Machine-learning estimates, not calculations

| Formula | Symmetry | System | Functional | Remark | Result |
|---|---|---|---|---|---|
| ceria (CeO2) | - | nearest-neighbour configuration of a single Sc atom replacing Ce and Cl substituting for O | ML-HSE06 | shallow levels aren't counted | transition level below conduction band (+2/0) 2.65 eV |
| wurtzite GaN | P63mc | Cd on Ga's site next to Ti on Ga's site | ML-predicted HSE06 | shallow levels aren't counted | +1/0 thermodynamic level below the CBM 3.14 eV |
| orthorhombic Si2N2O | - | C on O's site next to Fe on Si's site | ML-predicted HSE06 | shallow levels aren't counted | transition level below conduction band (+2/+1) 6.31 eV |
| cubic diamond (C) | - | interstitial K next to interstitial Ni | ML-predicted HSE06 | shallow levels aren't counted | ε(0/-1) measured down from the conduction band edge 0.16 eV |
| zircon (ZrSiO4) | - | Be in place of one Zr atom paired with Ti substituting for Zr | ML-HSE06 | shallow levels aren't counted | 0/-1 level below the conduction band minimum 5.27 eV |
| bixbyite In2O3 | Ia-3 | complex of P substituting for In and substitutional Ti on the In sublattice | estimated HSE06 | shallow levels aren't counted | ε(+3/+1) measured down from the conduction band edge 0.3 eV |
| α-Al2O3 | - | substitutional hafnium on the aluminum sublattice next to iodine substituting for oxygen | surrogate HSE06 | shallow levels aren't counted | -1/-2 thermodynamic level below the CBM 0.53 eV |
| In0.5Ga0.5As, with In and Ga in alternate (001) planes (the real alloy is mostly random) | - | Mg_Ga-Re_Ga pair | estimated HSE06 | shallow levels aren't counted | E_C − ε(+1/0) 0.24 eV |
| hexagonal La2O3 | - | Li on La's site next to N on O's site | ML-HSE06 | shallow levels aren't counted | depth of the +2/+1 level below the CBM 3.08 eV |
| silicon | - | nearest-neighbour pair of one Cr atom in an interstitial position and substitutional Ag on the Si site | estimated HSE06 | shallow levels aren't counted | 0/-1 level below the conduction band minimum 0.25 eV |
| 4H-SiC | - | 1NN complex of Ga at a site normally held by Si with Co on the C sublattice | surrogate HSE06 | shallow levels aren't counted | 0/-1 transition level relative to the CBM (downward) 1.17 eV |
| zinc-blende InP | - | Cl interstitial next to an extra, interstitial Cu atom | surrogate HSE06 | shallow levels aren't counted | CBM-referenced depth of ε(+2/0) 0.84 eV |